NiFeBa4 (P4/mmm, No. 123)
functional: ML-DFT (r2SCAN)
predicted E_gap: 0.00 eV

TaK3O4 (Pmn21, No. 31), (0 0 1) face
functional: ML-DFT (r2SCAN)
surface energy: 0.28 J/m²

HeBa3Y3CoC10 (R-3m, No. 166), (01-12) face
functional: ML-DFT (r2SCAN)
fluorine adsorption energy calculated with the r²SCAN functional: -2.59 eV

amorphous Al63Co37 oxide
functional: ML-r2SCAN+rVV10
remark: a learned potential made the glass
modulus of elasticity in tension: 144 GPa